Machine-learning estimates, not calculations

## Cu2O in Pn-3m, As migration by the interstitial mechanism, cuprite, charge +3
ML-predicted DFT (r2SCAN) results
migration barrier: 0.82 eV